Task: estimate the ML-r²SCAN result for MoCaO<sub>4</sub> (space group Cmcm).
Answer: vibrational free energy (50 K) 68.5 meV/atom

Q: What does ML-r²SCAN give for Ho<sub>2</sub>OS<sub>2</sub> (space group Pnma)?
A: The vibrational free energy (50 K) is 42.1 meV/atom.

Q: What does ML-r2SCAN+U give for Nb<sub>2</sub>TaMg<sub>3</sub>O<sub>9</sub> (space group R-3)?
A: The vibrational free energy (50 K) is 68.0 meV/atom.

Task: estimate the ML-r²SCAN result for Hg3VO4 (space group Imm2).
Answer: vibrational free energy (50 K) 49.5 meV/atom

Task: estimate the ML-r²SCAN result for Nb<sub>2</sub>HfMgO<sub>8</sub> (space group P2).
Answer: vibrational free energy (50 K) 70.8 meV/atom

Task: estimate the ML-r²SCAN result for Ac<sub>3</sub>Sb<sub>5</sub>O<sub>12</sub> (space group R32).
Answer: vibrational free energy (50 K) 52.1 meV/atom

Q: What does ML-r²SCAN give for AlMg<sub>22</sub>La<sub>6</sub> (space group Fm-3m)?
A: The vibrational free energy (50 K) is 29.2 meV/atom.

Task: estimate the ML-r²SCAN result for ReTaB (space group Cmcm).
Answer: vibrational free energy (50 K) 55.2 meV/atom

Task: estimate the ML-r²SCAN result for HoMoO4F (space group P21/c).
Answer: vibrational free energy (50 K) 66.9 meV/atom

Q: What does ML-r²SCAN give for MgZnHfO4 (space group Imma)?
A: The vibrational free energy (50 K) is 65.5 meV/atom.

Q: What does ML-r2SCAN+rVV10 give for Ag<sub>2</sub>Sr<sub>6</sub>Te<sub>3</sub>SO<sub>4</sub> (space group P1)?
A: The vibrational free energy (50 K) is 30.8 meV/atom.

Q: What does ML-r²SCAN give for Hf<sub>7</sub>Pb<sub>2</sub>O<sub>16</sub> (space group R-3)?
A: The vibrational free energy (50 K) is 60.8 meV/atom.

Q: What does ML-r²SCAN give for CaMnBeP2 (space group P21/m)?
A: The vibrational free energy (50 K) is 49.8 meV/atom.

Q: What does ML-r²SCAN give for SrTl<sub>2</sub>Te<sub>2</sub> (space group R-3m)?
A: The vibrational free energy (50 K) is 10.6 meV/atom.

Task: estimate the ML-r2SCAN+rVV10 result for AsPS<sub>3</sub> (space group Ima2).
Answer: vibrational free energy (50 K) 43.8 meV/atom

Task: estimate the ML-r²SCAN result for HfO<sub>7</sub>N<sub>2</sub> (space group P2<sub>1</sub>).
Answer: vibrational free energy (50 K) 102.1 meV/atom

Task: estimate the ML-r2SCAN+rVV10 result for Ge<sub>2</sub>H<sub>6</sub>MnO<sub>6</sub>P<sub>2</sub> (space group P2).
Answer: vibrational free energy (50 K) 145.4 meV/atom

Q: What does ML-r²SCAN give for Sn<sub>2</sub>PtNiNb<sub>2</sub> (space group I4mm)?
A: The vibrational free energy (50 K) is 29.3 meV/atom.

Task: estimate the ML-r²SCAN result for TiZn21In14O44 (space group Pmmm).
Answer: vibrational free energy (50 K) 58.1 meV/atom

Task: estimate the ML-r2SCAN+rVV10 result for GeBr<sub>2</sub> (space group P-3m1).
Answer: vibrational free energy (50 K) 16.3 meV/atom

Task: estimate the ML-r2SCAN+rVV10 result for AgCsI<sub>2</sub> (space group P4/nmm).
Answer: vibrational free energy (50 K) 9.0 meV/atom

Task: estimate the ML-r2SCAN+U result for C<sub>7</sub>O<sub>13</sub> (space group P-1).
Answer: vibrational free energy (50 K) 131.9 meV/atom

Task: estimate the ML-r²SCAN result for NaAlB<sub>4</sub>H<sub>16</sub> (space group Fddd).
Answer: vibrational free energy (50 K) 202.3 meV/atom

Task: estimate the ML-r2SCAN+rVV10 result for BiYS<sub>3</sub> (space group R3m).
Answer: vibrational free energy (50 K) 31.5 meV/atom